# Properties predicted by machine learning for possibly hypothetical materials

Formula	Space group	System	Method	Remark	Result
monoclinic GaInAg2Te2Se2	C2	hydrogen at an interstitial site	an ML model of the study of a defect (r2SCAN+rVV10, against HSE06's band edges)	further charges may be stable	defect's formation energy in mid-gap, under the growth that favours it 1.46 eV
orthorhombic Ni2SrO3	Immm	ruthenium at an interstitial site	an ML model of the study of a defect (r2SCAN, against HSE06's band edges)	further charges may be stable	defect's formation energy in mid-gap, under the growth that favours it 5.84 eV
rhombohedral ordered BeTe0.5Se0.5	R3m	hydrogen at an interstitial site	an ML model of the study of a defect (r2SCAN, against HSE06's band edges)	further charges may be stable	defect's formation energy in mid-gap, under the growth that favours it 1.69 eV
Mg4ZrN4	P-1	P on N's site, in the growth that favours it most	ML-r2SCAN with HSE06 band edges	further charges may be stable	formation energy with Fermi level in mid gap 1.61 eV